Approximate values from a learned model for real and hypothetical materials (not calculations):

We ran ML-r2SCAN+rVV10 with HSE06 band edges on indium monoselenide (0001) [P6̄m2] on top of gallium selenide (0001) [P6₃/mmc] and found that its valence offset (film less substrate) is -0.15 eV.
We ran ML-r2SCAN+rVV10 with HSE06 band edges on cubic magnesium germanide (110) on top of rhombohedral LaSb₅O₁₂(101̄4) and found that its valence offset (film less substrate) is 3.77 eV.
When P4/mmm K2PtCl4(111) on P4/nmm NdSF(001) is calculated with ML-r2SCAN+rVV10 with HSE06 band edges (remark: 4f levels left out), the valence offset (film less substrate) is -0.09 eV.
We ran ML-r2SCAN+rVV10 with HSE06 band edges on Fm-3m Li2S(110) on Pbam PbZrO3(001) and found that its valence offset (film less substrate) is 0.80 eV.